Estimates for ideal, clean interfaces

When bcc Mo (111) on a tetragonal Bi$_2$O$_2$Se (103) substrate is calculated with surrogate r²SCAN+rVV10 (remark: this method failed a lab check: work of separation), the work per unit area to separate the interface into two free surfaces is 2.28 J/m². We ran surrogate r²SCAN+rVV10 on CuPd (110) bonded to ruthenium diboride-structured RuB$_2$ (110) (remark: this method has passed no lab check, and failed one on pairs that react) and found that its reversible work per unit area to separate the interface into two free surfaces is 3.68 J/m².